| compound | symmetry | case | theory | result |
|---|---|---|---|---|
| Y3Cd2In2GaSn2N10 | C2, no. 5 | - | ML-r2SCAN | electronic permittivity by r2SCAN 7.45 |
| Zr4Sn | R-3m, no. 166 | (01-12) slab | ML-r2SCAN | work function 3.65 eV |